At the ML-r²SCAN level, Ca₅B₆O₁₄ (Cmme) (remark: without LO-TO splitting) shows a highest Γ-point phonon frequency of 1339 cm-1.
According to ML-r²SCAN, Ge₆O₁₁ (Pmm2) (remark: without LO-TO splitting) has a highest Γ-point phonon frequency of 892 cm-1.
According to ML-r²SCAN, BaYCuO₃ (Cmcm) (remark: without LO-TO splitting) has a highest Γ-point phonon frequency of 652 cm-1.
According to ML-r²SCAN, Mg₄CdSe₂S₃ (P6₃mc) (remark: without LO-TO splitting) has a highest Γ-point phonon frequency of 380 cm-1.
At the ML-r²SCAN level, RbSr2(BO3)Br2 (R32) (remark: without LO-TO splitting) shows a highest Γ-point phonon frequency of 1262 cm-1.
According to ML-r²SCAN, Au₃GaO₄ (C2) (remark: without LO-TO splitting) has a highest Γ-point phonon frequency of 670 cm-1.
According to ML-r²SCAN, Sc₂B (Pbcn) (remark: without LO-TO splitting) has a highest Γ-point phonon frequency of 529 cm-1.
According to ML-r²SCAN, NiPd₃O₈ (P4₃32) (remark: without LO-TO splitting) has a highest Γ-point phonon frequency of 631 cm-1.
According to ML-r²SCAN, AlF3 (Cmcm) (remark: without LO-TO splitting) has a highest Γ-point phonon frequency of 722 cm-1.
At the ML-r2SCAN+rVV10 level, ScOCl (Pmmn) (remark: without LO-TO splitting) shows a highest Γ-point phonon frequency of 600 cm-1.
According to ML-HSEsol, Sr3CaMg8Ni2S14 (Pbca) (remark: without LO-TO splitting) has a highest Γ-point phonon frequency of 430 cm-1.
At the ML-r2SCANh level, Pb₃ThO₅ (P2₁) (remark: without LO-TO splitting) shows a highest Γ-point phonon frequency of 620 cm-1.